Properties predicted by machine learning for known or invented materials:

When Gd9Ti10Cd6N30 [P4/mmm] is calculated with ML-r2SCAN, the reflectivity at 450 nm is 32 %. We ran ML-r2SCAN on TiAg2Zn9 [R-3m] and found that its imaginary part of the interband dielectric function at 3 eV is 23.